Ba2KPu2O7 [No. 139]
functional: ML-r2SCAN meta-GGA
conduction-band effective mass: 7.8 mₑ

Sr2Cr2Cu2S3O3 [Cmcm]
functional: ML-r2SCAN meta-GGA
conduction-band effective mass: 2.9 mₑ